Estimates for ideal, clean interfaces

crystal & theory & remark & work of separation [J/m2] \\
\hline
InBr (010) deposited on K$_{2}$PdCl$_{4}$ (001) & ML-predicted r²SCAN+rVV10 & - & 0.3 \\
ScS (100) deposited on Cu$_{3}$Al (001) & ML-predicted r²SCAN+rVV10 & - & 1.5 \\
Li (100) deposited on Al$_{2}$TiO$_{5}$ (010) & ML-predicted r²SCAN+rVV10 & this method failed a lab check: work of separation & 1.5 \\
TiB (001) deposited on Ti$_{3}$AlC (100) & ML-predicted r²SCAN+rVV10 & - & 6.1 \\
tetragonal BaTiO$_{3}$ (100) deposited on Mg$_{2}$Sn (111) & ML-predicted r²SCAN+rVV10 & - & 1.5 \\
Fe$_{3}$Al$_{2}$Si$_{4}$ (010) deposited on Fe (110) & ML-predicted r²SCAN+rVV10 & - & 4 \\
RbLaO$_{2}$ (0001) deposited on Si (111) & ML-predicted r²SCAN+rVV10 & - & 0.4 \\
Fd-3m ScNi2(111) on I-42d CdSiAs2(110) & ML-predicted r²SCAN+rVV10 & this method failed a lab check: work of separation & 2.5 \\
P-3m1 Ag2F(10-10) on Fm-3m Al(100) & ML-predicted r²SCAN+rVV10 & - & 2.4 \\
I4/mmm VNi3(101) on P63/mmc NiSb(0001) & ML-predicted r²SCAN+rVV10 & - & 4.5 \\
Pm-3m VTc(110) on P42/ncm AuBr(001) & ML-predicted r²SCAN+rVV10 & this method failed a lab check: work of separation & 1.7 \\
NaH (100) deposited on La$_{4}$Ti$_{3}$O$_{12}$ (10$\bar{1}$4) & ML-predicted r²SCAN+rVV10 & - & 0.7 \\